Machine-learning estimates for real and hypothetical materials (not simulated directly)

Fe-Pd-Pt compound FePdPt in #12, (20-3) surface by an ML model of the study of adsorption in HSE06+D4 (starting from r²SCAN's structures) -> HSE06+D4 adsorption energy of hydrogen -0.66 eV